## cubic GaN(110) on a cubic LiBr(100) substrate
ML-r²SCAN+rVV10 with HSE06 band edges results
hole barrier from GaN into LiBr: 0.8 eV

## cubic PbTe(111) on a monoclinic As2Te3(001) substrate
ML-r²SCAN+rVV10 with HSE06 band edges results
hole barrier from PbTe into As2Te3: 0.3 eV

## rhombohedral NaScO2(10-14) on a cubic PrN(100) substrate
ML-r²SCAN+rVV10 with HSE06 band edges results
remark: 4f levels left out
hole barrier from NaScO2 into PrN: -2.7 eV

## monoclinic NiWO4(120) on a cubic BeSe(100) substrate
ML-r²SCAN+rVV10 with HSE06 band edges results
hole barrier from NiWO4 into BeSe: -2.5 eV

## P-3m1 Hf2N2S(0001) on P4/nmm BiOF(001)
ML-r²SCAN+rVV10 with HSE06 band edges results
hole barrier from Hf2N2S into BiOF: 2.8 eV

## Pnna BiTaO4(010) on F-43m SiGe(110)
ML-r²SCAN+rVV10 with HSE06 band edges results
hole barrier from BiTaO4 into SiGe: -2.8 eV

## Fm-3m CaS(100) on Pn-3m Cu2O(111)
ML-r²SCAN+rVV10 with HSE06 band edges results
hole barrier from CaS into Cu2O: -1.0 eV

## P63mc PbI2(0001) [4H polytype] on I4/mmm Dy2O2Te(103)
ML-r²SCAN+rVV10 with HSE06 band edges results
remark: 4f levels left out
hole barrier from PbI2 into Dy2O2Te: -2.2 eV

## hexagonal BaAl2O4(0001) on a cubic BaS(100) substrate
ML-r²SCAN+rVV10 with HSE06 band edges results
hole barrier from BaAl2O4 into BaS: -1.8 eV

## F-43m ZnS(100) on I-42d MgGeP2(001)
ML-r²SCAN+rVV10 with HSE06 band edges results
hole barrier from ZnS into MgGeP2: -0.6 eV

## tetragonal Ba2HfS4(001) on a monoclinic Al2O3(100) substrate
ML-r²SCAN+rVV10 with HSE06 band edges results
hole barrier from Ba2HfS4 into Al2O3: 2.3 eV

## trigonal GaPO4(10-10) on a monoclinic Nb2O5(100) substrate
ML-r²SCAN+rVV10 with HSE06 band edges results
hole barrier from GaPO4 into Nb2O5: -2.3 eV

## P213 OsSi(110) on Pnnm InS(100), fit 3
ML-r²SCAN+rVV10 with HSE06 band edges results
hole barrier from OsSi into InS: 1.6 eV

## trigonal CaZn2P2(0001) on a rhombohedral Ge4As2Te7(0001) substrate
ML-r²SCAN+rVV10 with HSE06 band edges results
hole barrier from CaZn2P2 into Ge4As2Te7: 0.0 eV

## tetragonal Si3Ge(112) [diamond structure (110)] on a rhombohedral LaAlO3(01-12) substrate
ML-r²SCAN+rVV10 with HSE06 band edges results
hole barrier from Si3Ge into LaAlO3: 3.2 eV

## I4/mmm Ba2ZrO4(001) on Pm-3m SrZrO3(110)
ML-r²SCAN+rVV10 with HSE06 band edges results
hole barrier from Ba2ZrO4 into SrZrO3: 0.7 eV